Every entry in this file is a machine-learned estimate of what the listed functional would return, not a calculated or measured result. Some random noise has been added.

The ML-estimated r2SCAN meta-GGA functional places the relaxed work of separation for the CuAu(101)/tetragonal zirconia-structured ZrO2(001) junction incorporating 0.80 ML of hydrogen (remark: not checked against measurements) at 0.05 J/m².
With exchange and correlation described by ML-estimated r2SCAN meta-GGA, the dopant segregation energy (best interface site relative to the semiconductor interior, negative if the interface is preferred) for bismuth on a host lattice site at the boundary between Si(100) and a film of alpha-FeSi2 (remark: an idealized interface) is -1.8 eV.
As for Sr_Si–Sr_Si in zinc-blende Si0.5Ge0.5 (an ordered alloy), the E_bind (positive = bound) for neutral defects with ML-estimated HSE06 hybrid DFT comes out at about 1.2 eV.
In ML-estimated r2SCAN meta-GGA, the relaxed separation work (lower of the values for leaving the impurity on the film or on the substrate) associated with Mo(110) on quartz-structured SiO2(0001) with 9.7 atoms of boron per square nanometre between them (remark: not checked against measurements) is about 0.1 J/m².
